Source of all values: a machine-learned model estimating the named method's output, not calculations or measurements. Some random noise has been added.

The surrogate r2SCAN+rVV10 number for the impurity-modified work of separation of the Al(001)/polar orthorhombic hafnia-type ZrO2(100) interface after the addition of 9.7 atoms/nm² of O (remark: this method failed a lab check: a work of adhesion's change between two substrates) is 1.70 J/m².
For Ru(0001) on baddeleyite-type HfO2(001) with 2.5 N atoms per square nanometre where the two meet (remark: not checked against measurements), the surrogate r2SCAN relaxed work of separation (cost per unit area of detaching the film, with the impurity on the more favourable face) is 1.3 J/m².
Turning to the interface between NiAl(110) and MnP-type NiSi(111) containing B impurities at 3.5e14 cm⁻² (remark: this method has passed no lab check, and failed one on pairs that react), the surrogate r2SCAN+rVV10 relaxed adhesion energy (work per area to split the interface, minimized over which surface keeps the impurity) amounts to 3.1 J/m².
For the Ag(001)/Ti-ended Ti2SC(0001) (211 MAX structure) interface with 3.8 atoms of S per square nanometre (remark: this method has passed no lab check, and failed one on pairs that react), surrogate r2SCAN+rVV10 gives the relaxed interfacial work of separation as 1.3 J/m2.
Using surrogate r2SCAN+rVV10, we find that the relaxed work of separation (cost per unit area of detaching the film, with the impurity on the more favourable face) for Pt(111)/Ti-ended Ti2AlC(0001) (211 MAX structure) with Cl at an areal density of 7.1 nm^-2 between film and substrate (remark: this method has passed no lab check, and failed one on pairs that react) is 0.10 J/m2.
Applied to the Pt(001)/delafossite-type PtCoO2(11-20) interface with Al at a coverage of 3/4 ML (remark: not checked against measurements), surrogate r2SCAN gives the film-substrate work of separation (including relaxation, with the impurity remaining on the surface where it is more stable) as 3.4 J/m2.
